Estimated by a model fitted to DFT

orthorhombic Na₂PtO₂(011) on top of cubic SnF₃(111) was studied in estimated r²SCAN+rVV10, where its work of separation equals 1.2 J/m^2.
Within estimated r²SCAN+rVV10, tetragonal Ba₄Sb₂O(101) on top of tetragonal RbAlF₄(100) is found to have a work of separation of 0.48 J/m^2.
bcc Li(110) on top of cubic FeCo(110) was studied in estimated r²SCAN+rVV10, where its work of separation equals 2.21 J/m^2.
Pt(001)/Sr-terminated orthorhombic perovskite-type SrZrO₃(010) was studied in estimated r²SCAN+rVV10 (remark: this method failed a lab check: a work of adhesion's change between two substrates), where its work of separation equals 1.52 J/m^2.
Within estimated r²SCAN+rVV10, hexagonal Mg(101̄1) on top of bcc V(110) is found to have a work of separation of 2.59 J/m^2.
Within estimated r²SCAN+rVV10, P63/mmc Ti2AlN(0001) on Pca21 ZrO2(210) (remark: this method failed a lab check: work of separation) is found to have a work of separation of 2.41 J/m^2.
Within estimated r²SCAN+rVV10, cubic PdCu₃(110) on top of orthorhombic Ag₃Sn(100) is found to have a work of separation of 2.63 J/m^2.
Pu2C3-type Y₂C₃(100) on top of antiperovskite Ti₃AlN(100) was studied in estimated r²SCAN+rVV10, where its work of separation equals 2.45 J/m^2.
Within estimated r²SCAN+rVV10, Pd(001)/Ca-terminated orthorhombic perovskite-type CaZrO₃(010) (remark: this method failed a lab check: a work of adhesion's change between two substrates) is found to have a work of separation of 1.34 J/m^2.
hexagonal Sr(101̄0) on top of rhombohedral HgIn(101̄4) was studied in estimated r²SCAN+rVV10, where its work of separation equals 1.75 J/m^2.
Within estimated r²SCAN+rVV10, cubic FeSi(100) on top of hexagonal BeO(101̄0) is found to have a work of separation of 1.22 J/m^2.
C40 NbGe₂(101̄0) on top of tetragonal FeNi(101) was studied in estimated r²SCAN+rVV10, where its work of separation equals 3.16 J/m^2.
Within estimated r²SCAN+rVV10, tetragonal NaMgAs(101) on top of cubic BaZrO₃(100) is found to have a work of separation of 1.48 J/m^2.
Within estimated r²SCAN+rVV10, trigonal CdAs₂O₆(101̄2) on top of cubic Rb₂SnCl₆(100) is found to have a work of separation of 0.39 J/m^2.
Within estimated r²SCAN+rVV10, Cmcm CrB(010) on P42/mnm TiO2(110) (remark: this method failed a lab check: work of separation) is found to have a work of separation of 2.19 J/m^2.
Within estimated r²SCAN+rVV10, antifluorite Ir₂P(110) on top of rock-salt CdO(100) (remark: this method failed a lab check: work of separation) is found to have a work of separation of 1.25 J/m^2.
Within estimated r²SCAN+rVV10, trigonal ZrTe₂(0001) on top of orthorhombic Fe₃Al₂Si₄(010) is found to have a work of separation of 1.05 J/m^2.
Within estimated r²SCAN+rVV10, tetragonal NbP(101) on top of cubic ScPdSb(110) (remark: this method failed a lab check: work of separation) is found to have a work of separation of 2.09 J/m^2.
orthorhombic NiSi(001) on top of fcc Al(111) was studied in estimated r²SCAN+rVV10, where its work of separation equals 2.29 J/m^2.
cubic YP(100) on top of tetragonal CuAl₂(110) was studied in estimated r²SCAN+rVV10, where its work of separation equals 1.56 J/m^2.
Within estimated r²SCAN+rVV10, tetragonal NbP(001) on top of cubic BAs(110) (remark: this method failed a lab check: work of separation) is found to have a work of separation of 3.41 J/m^2.
Within estimated r²SCAN+rVV10, cubic V₃Sb(110) on top of fcc Pd(110) is found to have a work of separation of 5.95 J/m^2.
Within estimated r²SCAN+rVV10, Fm-3m Au(100) on I4/mcm Mo2B(211) is found to have a work of separation of 3.2 J/m^2.
P4/mmm FeNi(100) on Pm-3m Ni3Si(100) was studied in estimated r²SCAN+rVV10, where its work of separation equals 5.04 J/m^2.